Estimated by a model fitted to DFT

* trigonal SnSe2(0001) with a hexagonal BN(0001) overlayer: estimated r²SCAN+rVV10 W_sep 0.29 J/m²
* CuPd(110) on a V2O5(001) substrate: estimated r²SCAN+rVV10 (remark: this method failed a lab check: a work of adhesion's change between two substrates) W_sep 0.89 J/m²
* P63/mmc Mg(10-10) on R-3m B(01-12): estimated r²SCAN+rVV10 (remark: this method failed a lab check: work of separation) W_sep 2.71 J/m²
* fcc Ag(100) with a monoclinic TiO(001) overlayer: estimated r²SCAN+rVV10 W_sep 1.7 J/m²
* B2 YAg(110) with a cubic RuAl(111) overlayer: estimated r²SCAN+rVV10 W_sep 3.97 J/m²
* K(110) on Pd2Si(0001) (Fe2P structure): estimated r²SCAN+rVV10 (remark: this method has passed no lab check, and failed one on pairs that react) W_sep 1.26 J/m²
* P63/mcm Sc5Ge3(0001) on R-3 MgTiO3(0001): estimated r²SCAN+rVV10 (remark: this method failed a lab check: work of separation) W_sep 1.98 J/m²
* delafossite PtCoO2(11-20) with a hexagonal ZrB2(10-11) overlayer: estimated r²SCAN+rVV10 W_sep 3.31 J/m²
* CuAu(101) on a MgF2(101) substrate: estimated r²SCAN+rVV10 (remark: this method failed a lab check: a work of adhesion's change between two substrates) W_sep 0.49 J/m²
* Pm-3m Ti3InN(100) on Im-3m Mo(110): estimated r²SCAN+rVV10 W_sep 4.24 J/m²
* hexagonal ZnS(0001)A [4H polytype] with an orthorhombic AgCuS(001) overlayer: estimated r²SCAN+rVV10 W_sep 1.82 J/m²
* Sr(111) on V-ended V3Si(111) (A15 structure): estimated r²SCAN+rVV10 (remark: this method has passed no lab check, and failed one on pairs that react) W_sep 1.66 J/m²
* trigonal BiPO4(0001) with a fluorite ThO2(111) overlayer: estimated r²SCAN+rVV10 W_sep 1.03 J/m²
* hexagonal MoS2(0001) with a 4H SiC(0001)B overlayer: estimated r²SCAN+rVV10 W_sep 0.65 J/m²
* hexagonal Li3P(0001) with a hexagonal ZnS(0001)A [4H polytype] overlayer: estimated r²SCAN+rVV10 W_sep 0.61 J/m²
* cubic CsPbBr3(100) with an orthorhombic Sr2Sn(001) overlayer: estimated r²SCAN+rVV10 W_sep 1.1 J/m²
* ferroelectric orthorhombic HfO2(110) with a C15 MgCu2(100) overlayer: estimated r²SCAN+rVV10 (remark: this method failed a lab check: work of separation) W_sep 2.06 J/m²
* Pm-3m NiAl(110) on P6/mmm YGa2(0001): estimated r²SCAN+rVV10 W_sep 2.69 J/m²
* C15 YNi2(100) with a cubic TiIr3(100) overlayer: estimated r²SCAN+rVV10 W_sep 4.3 J/m²
* marcasite-type NiSb2(010) with a monoclinic CuAl(001) overlayer: estimated r²SCAN+rVV10 W_sep 1.68 J/m²
* tetragonal BaTiO3(100) with a sulvanite-type Cu3VSe4(100) overlayer: estimated r²SCAN+rVV10 W_sep 0.97 J/m²
* marcasite-type NiSb2(010) with a hexagonal AuSn(0001) overlayer: estimated r²SCAN+rVV10 W_sep 1.54 J/m²
* orthorhombic Pd3Te2(010) with a cubic Fe(100) overlayer: estimated r²SCAN+rVV10 W_sep 3.23 J/m²
* η′-Cu6Sn5(110) with a bcc V(110) overlayer: estimated r²SCAN+rVV10 W_sep 3.31 J/m²